- a-GaAs (atomic ratio Ga:As = 86:14): ML-r2SCAN+D3 (remark: a learned potential made the glass) ΔEf -0.5 eV per atom
- amorphous Sb18Si6S57Se19: ML-r2SCAN+D3 (remark: a learned potential made the glass) ΔEf -0.1 eV per atom
- amorphous As22Si12Te60Se6: ML-r2SCAN+D3 (remark: a learned potential made the glass) ΔEf 0.1 eV per atom
- amorphous Ge62Y38 oxynitride with 40% N: ML-r²SCAN (remark: a learned potential made the glass) ΔEf -2.0 eV per atom
- melt-quenched amorphous Si–Sr–Mg–O–N (25.9 at.% Si, 8.6 at.% Sr, 4.7 at.% Mg, 52.3 at.% O and 8.5 at.% N): ML-r²SCAN (remark: a learned potential made the glass) ΔEf -2.7 eV per atom
- amorphous As54Sb6Se40: ML-r2SCAN+D3 (remark: a learned potential made the glass) ΔEf 0.0 eV per atom
- amorphous Ge59Al41 oxynitride with 13% N: ML-r²SCAN (remark: a learned potential made the glass) ΔEf -2.3 eV per atom
- melt-quenched amorphous GeTeSe (atomic ratio Ge:Te:Se = 30:33:37): ML-r2SCAN+D3 (remark: a learned potential made the glass) ΔEf -0.1 eV per atom
- amorphous Ge47Se53: ML-r2SCAN+D3 (remark: a learned potential made the glass) ΔEf -0.1 eV per atom
- melt-quenched amorphous Si28.8Al5.5O65.8: ML-r²SCAN (remark: a learned potential made the glass) ΔEf -2.9 eV per atom
- melt-quenched amorphous Si18.2La18.2O63.6: ML-r²SCAN (remark: a learned potential made the glass) ΔEf -3.4 eV per atom
- melt-quenched amorphous Mg17.1Al13.5Ta9.1O60.2: ML-r²SCAN (remark: a learned potential made the glass) ΔEf -3.0 eV per atom
- amorphous Sb56Al33Sr11 oxynitride with 9% N: ML-r²SCAN (remark: a learned potential made the glass) ΔEf -2.2 eV per atom
- melt-quenched amorphous GeSiSeS (atomic ratio Ge:Si:Se:S = 29:27:31:13): ML-r2SCAN+D3 (remark: a learned potential made the glass) ΔEf -0.2 eV per atom
- a-(Y₂O₃)₀.₄₀₇(La₂O₃)₀.₂₂(TiO₂)₀.₁₉₅(SiO₂)₀.₁₇₉: ML-r²SCAN (remark: a learned potential made the glass) ΔEf -3.5 eV per atom
- melt-quenched amorphous Si–Sr–Y–O–N (27.7 at.% Si, 8.1 at.% Sr, 2.7 at.% Y, 49.2 at.% O and 12.3 at.% N): ML-r²SCAN (remark: a learned potential made the glass) ΔEf -2.7 eV per atom
- melt-quenched amorphous SiAsSbTeSe (atomic ratio Si:As:Sb:Te:Se = 9:31:13:39:8): ML-r2SCAN+D3 (remark: a learned potential made the glass) ΔEf 0.0 eV per atom
- amorphous As30S12Si11Te40Se7: ML-r2SCAN+D3 (remark: a learned potential made the glass) ΔEf 0.0 eV per atom
- melt-quenched amorphous Si–Y–Al–O–N (19.4 at.% Si, 14.6 at.% Y, 6.5 at.% Al, 37.5 at.% O and 22 at.% N): ML-r²SCAN (remark: a learned potential made the glass) ΔEf -2.5 eV per atom
- melt-quenched amorphous Ga–La–Ta–O–N (25.8 at.% Ga, 16.2 at.% La, 1.8 at.% Ta, 33.7 at.% O and 22.5 at.% N): ML-r²SCAN (remark: a learned potential made the glass) ΔEf -2.0 eV per atom
- melt-quenched amorphous GeAs (atomic ratio Ge:As = 68:32): ML-r2SCAN+D3 (remark: a learned potential made the glass) ΔEf -0.1 eV per atom
- melt-quenched amorphous AsTeSe (atomic ratio As:Te:Se = 42:27:31): ML-r2SCAN+D3 (remark: a learned potential made the glass) ΔEf 0.0 eV per atom
- melt-quenched amorphous Ti22.3Si11O66.7: ML-r²SCAN (remark: a learned potential made the glass) ΔEf -2.9 eV per atom
- melt-quenched amorphous Si–Al–Ti–O–N (22.1 at.% Si, 11.2 at.% Al, 2.9 at.% Ti, 58.1 at.% O and 5.7 at.% N): ML-r²SCAN (remark: a learned potential made the glass) ΔEf -2.8 eV per atom